Formula & Functional & Remark & Hole barrier [eV] \\
\hline
YPd$_3$ (111) on MgSiN$_2$ (100) & ML-r2SCAN+rVV10 with HSE06 band edges & this method failed a lab check & 2.4 \\
P42/mnm MoO2(100) on R-3m Ba3Nb2O8(0001) & ML-r2SCAN+rVV10 with HSE06 band edges & this method failed a lab check & 0.9 \\
ZrIr$_3$ (100) on MgO$_2$H$_2$ (0001) & ML-r2SCAN+rVV10 with HSE06 band edges & this method failed a lab check & 4.3 \\
ZrIr$_3$ (111) on KO (111) & ML-r2SCAN+rVV10 with HSE06 band edges & this method failed a lab check & 1.0 \\
NdTe (100) on HfS$_2$ (0001) & ML-r2SCAN+rVV10 with HSE06 band edges & this method failed a lab check; 4f levels left out & 1.6 \\
TiSe$_2$ (0001) on As$_2$Se$_3$ (010) & ML-r2SCAN+rVV10 with HSE06 band edges & this method failed a lab check & 0.5 \\
P-62m TaN(10-11) on P21/c Bi2O3(010) & ML-r2SCAN+rVV10 with HSE06 band edges & this method failed a lab check & 2.3 \\
Cu (111) on InGaN$_2$ (110) [wurtzite (10-10)] & ML-r2SCAN+rVV10 with HSE06 band edges & this method failed a lab check & 1.5 \\
Pt$_2$Si (101) on Ca$_2$Nb$_2$O$_7$ (110) & ML-r2SCAN+rVV10 with HSE06 band edges & this method failed a lab check & 1.9 \\
MnGa (001) on AgAlTe$_2$ (110), coincidence cell 3 & ML-r2SCAN+rVV10 with HSE06 band edges & this method failed a lab check & 1.0 \\
NiTe$_2$ (0001) on Ca$_4$Bi$_2$O (001) & ML-r2SCAN+rVV10 with HSE06 band edges & this method failed a lab check & -0.2 \\
cubic TaN (100) on V$_2$O$_5$ (001) & ML-r2SCAN+rVV10 with HSE06 band edges & this method failed a lab check & 2.5 \\
P63/mcm Zr5Al3C(10-11) on Pmn21 Cu2MgSiS4(110) & ML-r2SCAN+rVV10 with HSE06 band edges & this method failed a lab check & 1.6 \\
TaS$_3$ (10$\bar{2}$) on Zr$_3$GeO$_8$ (001) & ML-r2SCAN+rVV10 with HSE06 band edges & this method failed a lab check & 3.7 \\
Pm-3m TmIn3(111) on C2/m Ga2O3(100) & ML-r2SCAN+rVV10 with HSE06 band edges & this method failed a lab check; 4f levels left out & 4.1 \\
P-3m1 PtSe2(0001) on Fm-3m SrF2(110) & ML-r2SCAN+rVV10 with HSE06 band edges & this method failed a lab check & 3.9 \\